Machine-learning estimates for known or invented materials (not calculations)

Crystal, Functional, Remark, Work of separation [J/m²]
"orthorhombic Gd3NbO7(100) deposited on cubic Si(110), fit 2", ML-r2SCAN+rVV10, this method failed a lab check, 1.8
monoclinic Y2Si2O7(110) deposited on monoclinic In2Ge2O7(110), ML-r2SCAN+rVV10, this method failed a lab check, 1.7
W(111) [Pm-3n] deposited on orthorhombic RuP2(010), ML-r2SCAN+rVV10, this method failed a lab check, 4.2
cubic SrTiO3(100) deposited on orthorhombic Ba2PdF6(100), ML-r2SCAN+rVV10, this method failed a lab check, 1.3
Pm-3m Cu3Au(100) on Pm-3m YPt3(111), ML-r2SCAN+rVV10, this method failed a lab check, 3.6
cubic Na3OCl(110) deposited on hexagonal Si3N4(10-10), ML-r2SCAN+rVV10, this method failed a lab check, 2.1
hexagonal NbN(10-12) deposited on tetragonal Cu2ZnSnSe4(001), ML-r2SCAN+rVV10, this method failed a lab check, 3.2
cubic CoSi2(111) deposited on cubic Cs2ZrCl6(110), ML-r2SCAN+rVV10, this method failed a lab check, 0.2
tetragonal Ca4As2O(001) deposited on orthorhombic SrSi6N8(110), ML-r2SCAN+rVV10, this method failed a lab check, 1.6
cubic RuSi(100) deposited on 4H SiC(10-10), ML-r2SCAN+rVV10, this method failed a lab check, 3.2
Fm-3m Na2Se(110) on Fm-3m TiN(100), ML-r2SCAN+rVV10, this method failed a lab check, 0.6
cubic Cu(110) deposited on rhombohedral CdCN2(11-20), ML-r2SCAN+rVV10, this method failed a lab check, 1.3
orthorhombic GaO2H(100) deposited on tetragonal InGaAs2(001) [zincblende (100)], ML-r2SCAN+rVV10, this method failed a lab check, 0.4
hexagonal WN(0001) deposited on trigonal PtSe2(0001), ML-r2SCAN+rVV10, this method failed a lab check, 2.3
"tetragonal CaO2(001) deposited on tetragonal Cr5B3(101), fit 3", ML-r2SCAN+rVV10, this method failed a lab check, 5.9
Fd-3m Si(100) on R-3c NaNO3(10-11), ML-r2SCAN+rVV10, this method failed a lab check, 1.2